# A fitted model's guesses for real and hypothetical materials

According to ML-DFT (r2SCAN), Ag₂Sb₃ (silver antimonide) [R3̄m] has a DOS at E_F of 0.428 per eV per atom.